Approximate values: calculated results with some random noise added.

[approximate HSE06 + spin-orbit coupling] The conduction band step from InAs to AlAs0.3125Sb0.6875 for InAs/AlAs1−xSbx (x = 0.6875), pseudomorphic on InAs(001) is about 0.96 eV.
Entry for a substitutional carbon impurity at the oxygen site (C_O) in o-hafnium dioxide (Pca21) (remark: the host may rearrange around C_O(+4)): approximate DFT-r2SCAN metastable transition level ε(5+/4+) measured from the VBM = 0.54 eV.
We consider the In0.5Al0.5As/In0.5Ga0.5As(001) interface, for which the approximate DFT-r2SCAN conduction band step from In0.5Ga0.5As to In0.5Al0.5As is 0.77 eV.
Estimated transition level ε(6+/4+) measured from the VBM for the oxygen self-interstitial next to a substitutional sulfur impurity at the oxygen site (O_i–S_O) in monoclinic hafnium dioxide (remark: S_O–O_i(+6) has rearranged away from the named sites; S_O–O_i(+6) may not be converged; S_O–O_i(+4) has rearranged away from the named sites) (approximate DFT-HSE06): 1.12 eV.
With exchange and correlation described by approximate r2SCAN with HSE06 band edges, the ΦBp for a film of crystalline Mo3TaN4 on a-HfO2, with 2 interfacial O atoms per nm² (remark: a learned potential made the glass; doubtful) is about 4.2 eV.
For a system consisting of Cu_i at the In0.5Al0.5As/InP(001) heterointerface (2D concentration of 1.43×10¹⁴ atoms per cm²), the approximate DFT-HSE06 dopant energy at the interface relative to that in bulk In0.5Al0.5As is 0.02 eV.
Note that the approximate r2SCAN (VASP, relaxed) shift in the Schottky barrier for electrons for S for Ge in the film (site 2, with 2 Ni and 3 Ge as neighbours) at a contact of amorphous Ni0.50Ge0.50 on Ge, sample 3 is about -0.1 eV.
As for a substitutional antimony impurity next to a substitutional aluminum impurity (Sb_Ge–Al_Ge) in germanium, the lowest energy found relative to the nearest-neighbour configuration for defects 5.68 Å apart in charge state 0 with approximate DFT-r2SCAN comes out at 0.14 eV.
As for tantalum interstitial migration in garnet Y3Al5O12 (Ia-3d, 2+ charge state, unpaired electrons: 1) (remark: By the program's test, r2SCAN's top is a crossing of two electronic states, and not a smooth saddle), the migration barrier for 3D diffusion with approximate DFT-r2SCAN comes out at about 2.28 eV.
We consider RhAs on top of β-Ga2O3 (-201) (remark: this method failed its lab check), for which the approximate r2SCAN with HSE06 band edges ΦBp is about 3.62 eV.
Approximate r2SCAN+rVV10 separation work for Ti2N (110) [P42/mnm]/TiW (110) [Fd-3m] [bcc (110)]: 3.6 J m-2.
The predicted ΦBn for Zr2Ga on top of Ga2AsSb (001) (remark: this method failed its lab check), using approximate r2SCAN with HSE06 band edges, is 0.24 eV.
The short answer is that the approximate DFT-HSE06 transition level ε(0/-) measured down from the CBM for a substitutional tantalum impurity at the hafnium site next to a substitutional nitrogen impurity at the oxygen site (Ta_Hf–N_O) in hafnium zirconate (Pc, ordered alloy phase) is 0.5 eV.
The predicted complex binding energy for (Be_B–Si_B)^• from Be_B^× + Si_B^• (> 0 is attractive) for a substitutional silicon impurity at the boron site next to a substitutional beryllium impurity at the boron site (Si_B–Be_B) in h-boron nitride, using approximate DFT-HSE06, is 0.76 eV.
